Neural-network predictions (not simulated directly):

Q: What does ML-DFT (r2SCAN) give for Y₆CO₃N₂ [#12]?
A: The ħω_p is 4.9 eV.

Task: estimate the ML-DFT (r2SCAN) result for RhNi₁₄Zn [#38].
Answer: ħω_p 4.8 eV